Provenance: each value below was estimated by a machine-learned model emulating the named method, and none was calculated or measured. Some random noise has been added.

The estimated r2SCAN+rVV10 functional places the relaxed work of separation for Al-terminated LiAlO<sub>2</sub>(101) (γ-LiAlO2 structure) coated with Fe(110), with 0.71 ML of sulfur at the boundary (remark: this method failed a lab check: a work of adhesion's change between two substrates) at about 0.5 J/m^2.
For reference, the estimated HSE06 binding energy (positive if they attract) (between neutral defects) for Re at the Zn position adjacent to Zr at the Zn position in SeZn is 1.54 eV.
Note that the estimated r2SCAN energy of segregation (dopant at the optimal interface site minus dopant in the semiconductor) for the Zr_i defect at an interface site in the V<sub>3</sub>B<sub>2</sub>/Si(001) stack (remark: an idealized interface) is -2.57 eV.
This section concerns boron at a site normally held by Si where Er<sub>3</sub>Si<sub>5</sub> meets Si(110) (remark: an idealized interface), whose bulk-to-interface segregation energy in estimated r2SCAN is -0.3 eV.
For Sr incorporated on the Ge sublattice complexed with the Ru interstitial (Sr(Ge)–Ru(i)) in zincblende SiGe (ordered alloy), the estimated HSE06 binding energy of the complex (energy cost of separating the pair) for neutral pair from neutral constituents is 2.6 eV.
With exchange and correlation described by estimated r2SCAN, the segregation energy per atom (most stable interface position minus a position inside the semiconductor) for a single cobalt interstitial at an interface site in the Ti<sub>3</sub>Ga/Si(111) stack (remark: an idealized interface) is about -2.9 eV.
In estimated r2SCAN, the interface segregation energy associated with interstitial scandium at the interface that Ge(110) forms with Hf (remark: an idealized interface) is -2.7 eV.
Going by estimated HSE06, the binding energy of the complex (positive = bound) for neutral defects for a nearest-neighbor Ti_i–Sc_i pair in ZnTe should be 0.4 eV.
Based on estimated HSE06, the pair binding energy (positive means attraction) for neutral defects for the silicon–vacancy complex (SiO–VO) in rutile SnO2 is estimated at 1.4 eV.
